Estimates for ideal, clean interfaces

1. Rh (110)/TlInS₂ (101̄0): ML-r²SCAN+rVV10 (remark: this method failed a lab check: work of separation) ideal work of separation (W_sep) 2.17 J m-2
2. Pm-3m Cu3Au(111) on Fd-3m Ti2C(111): ML-r²SCAN+rVV10 ideal work of separation (W_sep) 4.12 J m-2
3. Au (100)/LiNbO₂ (0001): ML-r²SCAN+rVV10 (remark: this method failed a lab check: work of separation) ideal work of separation (W_sep) 1.15 J m-2
4. Ir (110)/Ta₅Si₃ (110): ML-r²SCAN+rVV10 ideal work of separation (W_sep) 5.89 J m-2